Surrogate-model predictions

{"formula": "tantalum diboride (0001) [P6/mmm]/tungsten disulfide (0001) [P6_3/mmc] stack", "xc": "surrogate r2SCAN+rVV10", "remark": "this method failed a lab check: work of separation", "work per unit area to separate the interface into two free surfaces [J/m2]": 2.14}
{"formula": "Ta(110) on Ga2O3(010) (β-gallia structure)", "xc": "surrogate r2SCAN+rVV10", "remark": "this method failed a lab check: a work of adhesion's change between two substrates", "reversible work per unit area to separate the interface into two free surfaces [J/m2]": 3.53}
{"formula": "Ag3Sn (001) [Pmmn]/Hf3Al3C5 (0001) [P6_3/mmc] stack", "xc": "surrogate r2SCAN+rVV10", "work per unit area to separate the interface into two free surfaces [J/m2]": 2.24}
{"formula": "Pm-3m HoMg(110) on Pm-3m LaPd3(111)", "xc": "surrogate r2SCAN+rVV10", "work per unit area to separate the interface into two free surfaces [J/m2]": 2.54}
{"formula": "aluminum (110) [Fm-3m]/Ti4O5 (100) [I4/m] stack", "xc": "surrogate r2SCAN+rVV10", "work per unit area to separate the interface into two free surfaces [J/m2]": 1.78}
{"formula": "Fm-3m Ir2P(100) on Fm-3m Al(111)", "xc": "surrogate r2SCAN+rVV10", "work per unit area to separate the interface into two free surfaces [J/m2]": 5.59}
{"formula": "boron phosphide (110) [F-43m]/DyNiSb (110) [F-43m] stack", "xc": "surrogate r2SCAN+rVV10", "work per unit area to separate the interface into two free surfaces [J/m2]": 2.04}
{"formula": "indium oxyfluoride (011) [Fddd]/ruthenium diantimonide (101) [Pnnm] stack", "xc": "surrogate r2SCAN+rVV10", "work per unit area to separate the interface into two free surfaces [J/m2]": 1.23}
{"formula": "rhodium(III) oxide (100) [Pbcn]/titanium dioxide (112) [I4_1/amd] stack", "xc": "surrogate r2SCAN+rVV10", "work per unit area to separate the interface into two free surfaces [J/m2]": 1.87}
{"formula": "ruthenium dioxide (100) [P4_2/mnm]/gallium nitride (100) [F-43m] stack", "xc": "surrogate r2SCAN+rVV10", "remark": "this method failed a lab check: work of separation", "work per unit area to separate the interface into two free surfaces [J/m2]": 3.95}
{"formula": "Ta3Al2C (110) [P4_132]/lithium zinc nitride (110) [F-43m] stack", "xc": "surrogate r2SCAN+rVV10", "remark": "this method failed a lab check: work of separation", "work per unit area to separate the interface into two free surfaces [J/m2]": 2.92}
{"formula": "P63/mmc VP(10-10) on R-3m NaScO2(0001)", "xc": "surrogate r2SCAN+rVV10", "remark": "this method failed a lab check: work of separation", "work per unit area to separate the interface into two free surfaces [J/m2]": 0.55}
{"formula": "ruthenium diantimonide (010) [Pnnm]/Al5C3N (0001) [P6_3/mmc] stack", "xc": "surrogate r2SCAN+rVV10", "work per unit area to separate the interface into two free surfaces [J/m2]": 0.72}
{"formula": "CaPdF6 (01-12) [R-3]/AlGa3N4 (010) [Cm] [wurtzite (11-20)] stack", "xc": "surrogate r2SCAN+rVV10", "work per unit area to separate the interface into two free surfaces [J/m2]": 1.45}
{"formula": "KLaO2 (0001) [R-3m]/thulium oxysulfide (0001) [P-3m1] stack", "xc": "surrogate r2SCAN+rVV10", "work per unit area to separate the interface into two free surfaces [J/m2]": 0.41}
{"formula": "molybdenum digermanide (101) [Pnma]/magnesium diboride (10-10) [P6/mmm] stack", "xc": "surrogate r2SCAN+rVV10", "work per unit area to separate the interface into two free surfaces [J/m2]": 3.04}